crystal, symmetry, functional, estimated E_gap [eV]
K3ScAl2Hg6Te12, I222, ML-GW (G0W0 from r2SCAN), 2.0